Please note that all values here are machine-learned estimates of the indicated method's results, not actual calculations or measurements. Some random noise has been added.

Within ML-predicted DFT-r2SCAN, the bulk-to-interface transfer energy (dopant energy at the best interface site minus that in the semiconductor) for a single Mn interstitial at the interface between amorphous Ho₂Si₂O₇ and Si(100) (remark: an idealized interface; a learned potential made the glass) comes to -0.1 eV.
Note that the ML-predicted DFT-r2SCAN best-site segregation energy for Sb substituting for Si at the interface of WB on Si(100) (remark: an idealized interface) is -0.46 eV.
Result for substitutional Se on the Si site placed at the Cr₃Si-on-Si(110) interface (remark: an idealized interface), ML-predicted DFT-r2SCAN level, segregation energy per atom (most stable interface position minus a position inside the semiconductor): -2.1 eV.
The table lists the ML-predicted DFT-r2SCAN segregation energy per dopant atom for one C atom in place of a host Si atom at an interface site in the Pd/Si(111) stack (remark: an idealized interface) as about -0.95 eV.
For As at a site normally held by Si at the interface of amorphous Y₂Zr₂O₇ on Si₃Ge(001) (remark: an idealized interface; a learned potential made the glass), the segregation energy (energy change on moving the dopant from inside the semiconductor to its most stable interface site) at the ML-predicted DFT-r2SCAN level of theory is -0.6 eV.
With ML-predicted DFT-r2SCAN, the interfacial dopant segregation energy for a single Sn atom replacing Si at the interface between Yb (fcc) and Si(110) (remark: an idealized interface) is -0.93 eV.
The energy of segregation (dopant at the optimal interface site minus dopant in the semiconductor) obtained with ML-predicted DFT-r2SCAN for an interstitial Co atom at the buried interface of ZrSi-covered Ge(110) (remark: an idealized interface) is -2.19 eV.
For the F_i defect at the Si(111) face beneath a layer of TaNi₂ (relaxed from COD 1522278) (remark: an idealized interface), the ML-predicted DFT-r2SCAN segregation energy (final minus initial energy as the dopant leaves the semiconductor interior for the best interface site) is -1.4 eV.
